Q: What does an ML model of a dielectric-dependent hybrid + spin-orbit coupling give for the KNbO3/PbSn0.25Ti0.75O3 heterojunction, pseudomorphic on KNbO3(001) (remark: this method failed a lab check)?
A: The electron barrier from the first layer into the second is 0.46 eV.

Task: estimate the ML model of a dielectric-dependent hybrid + spin-orbit coupling result for the Ba0.5Sr0.5TiO3/CaSnO3 heterojunction, pseudomorphic on BaTiO3(001) (remark: this method failed a lab check).
Answer: electron barrier from the first layer into the second 0.46 eV

Task: estimate the ML model of a dielectric-dependent hybrid + spin-orbit coupling result for β-AlIn0.5Ga0.5O3/β-AlIn0.25Ga0.75O3 on β-Al0.5In0.5GaO3(010) (remark: this method failed a lab check).
Answer: electron barrier from the first layer into the second 0.48 eV

Task: estimate the ML model of a dielectric-dependent hybrid + spin-orbit coupling result for the KTaO3/Ba0.5Pb0.5HfO3 heterojunction, pseudomorphic on KNbO3(001) (remark: this method failed a lab check).
Answer: electron barrier from the first layer into the second 0.79 eV